formula, symmetry, theory, electronic dielectric permittivity ε_el (r2SCAN meta-GGA)
LiCuIn2Te4, "I-42m, No. 121", ML-r2SCAN meta-GGA, 8.9